Estimated by a model fitted to DFT

surrogate r²SCAN+rVV10 run on Fdd2 Y3Ge5(011) on Fm-3m Pd(100) finished: separation work = 3.8 J/m²